Neural-network predictions

I in Pt at 800 K | ML-r²SCAN | GB segregation free energy: -1.0 eV
Fm-3m Li2S(110) on P63/mmc BaAgSb(10-10) | ML-r2SCAN+rVV10 (remark: this method failed a lab check) | work of interfacial separation: 0.4 J/m²
CaYCuTeS2 [P-1] | ML-r²SCAN | high-frequency dielectric constant: 7.0
TiAu2 [I4/mmm], (103) surface | ML-RPBE | energy of hydrogen adsorption with the revised Perdew–Burke–Ernzerhof (RPBE) functional: -0.1 eV
Ga2B4O9 [P63], (10-10) surface, from the bulk band edges | ML-HSE | ionization potential: 9.6 eV
interface between Mg (0001) and InTaO₄ (010) (wolframite type) | ML-r2SCAN+rVV10 with HSE06 band edges | n-type SBH: 1.1 eV
LiGa₃Sb₂SO [P4mm] | ML-r²SCAN | E_f: -0.8 eV atom⁻¹
TiMnVSiO₉ [Pnma] | ML-r²SCAN | hole effective mass mh*: 5 mₑ
LaAlO3/BiYO3 on PbHf0.25Sn0.75O3(001) | an ML model of a dielectric-dependent hybrid with spin–orbit coupling (remark: this method failed a lab check) | Ev(LaAlO₃) - Ev(BiYO₃): -0.9 eV
Lu2ScTcC4 [Immm], (100) surface | ML-r²SCAN | work function Φ: 3.5 eV
BeTe (001)/V₃Si interface | ML-r²SCAN | γ_int: 1.4 J/m²
Cu₇Si [Fm-3m] | ML-r²SCAN | room-temperature resistivity: 6 uOhm cm
amorphous W68Ge19Ga13 oxide | ML-r2SCAN with HSE06's shift (remark: a learned potential made the glass; this method failed a lab check) | estimated Tauc band gap: 4.2 eV
CuY₂S₄ [Fd-3m], (1 1 0) slab | ML-r²SCAN | DFT-r2SCAN adsorption energy of atomic oxygen: 0.7 eV
LuAlO₃ [P2/c], (1 0 -1) slab | ML-r²SCAN | ionization potential: 6.3 eV
W(110) on Ti-ended Ti2SC(0001) (211 MAX structure) | ML-r2SCAN+rVV10 (remark: this method failed a lab check) | work of separation (WoS): 5.1 J/m²